Estimated by a model fitted to DFT

ML-predicted r2SCAN+rVV10 predicts that FePt (101) deposited on MgO2H2 (0001) (remark: this method failed a lab check: work of separation) has an interfacial work of separation of 0.39 J m-2.

ML-predicted r2SCAN+rVV10 predicts that CuAl2-type Ta2Si (112) covered by In (101) (remark: this method has passed no lab check, and failed one on pairs that react) has an interfacial work of separation of 2.27 J m-2.

ML-predicted r2SCAN+rVV10 predicts that HgPo (100) deposited on Cu3Ge (001) has an interfacial work of separation of 1.32 J m-2.

ML-predicted r2SCAN+rVV10 gives TaN (10-10) (P-62m) deposited on MgAg (110) an interfacial work of separation of 2.73 J m-2.